Properties predicted by machine learning for known or invented materials (not calculations).

## trigonal LaAl₃Te₆ (P3₁), (101̄0) surface
ML-r2SCAN results
surface energy γ: 0.3 J/m^2

## monoclinic scandium niobate (P2/c), tungsten-for-niobium substitution
ML-HSE06 results
remark: further charges may be stable
donor level (0/1+) above E_v: 4.1 eV

## tetragonal RuAlGa₄ (I4/mcm)
ML-r2SCAN results
plasma frequency: 3.9 eV

## orthorhombic KLiO (Cmce)
ML-r2SCAN results
α_V/3 at room temperature: 26 ×10⁻⁶ K⁻¹

## triclinic Sr₄Y₂NbOsO₁₂ (P1̄), (010) surface
an ML model of the study of adsorption in HSE06+D4 (starting from r2SCAN's structures) results
sulfur adsorption energy E_ads at the HSE06-D4 level: -1.0 eV

## CaZr2TeO8 (Cmmm), Dy on Zr's site, in the growth that favours it most
ML-r2SCAN with HSE06 band edges results
remark: further charges may be stable
formation energy (E_F = E_g/2): 0.9 eV

## orthorhombic Ag₂NSiSe₄ (Pmn2₁)
ML-GW (G0W0@r2SCAN) results
estimated energy band gap: 0.5 eV

## Chevrel-phase Mo₃Te₄(112̄0)/cubic CoAl(111) junction, fit 3
ML-r2SCAN+rVV10 results
remark: this method failed a lab check
ideal work of separation: 2.2 J/m^2

## Al(111) on WO3(−101) (monoclinic tungsten trioxide structure)
ML-r2SCAN+rVV10 results
remark: this method failed a lab check
ideal work of separation: 1.1 J/m^2

## orthorhombic Ba₂Sn₅GeO₁₄ (Cmmm)
ML-r2SCANh results
ε_s: 13

## CuZn(110) in contact with Mo-terminated A15-structured Mo₃Si(001)
ML-r2SCAN+rVV10 results
remark: this method failed a lab check
ideal work of separation: 3.2 J/m^2

## tetragonal Ba₃Sr₁₂Mg (P4/mmm)
ML-r2SCAN results
formation energy per atom: 0.0 eV per atom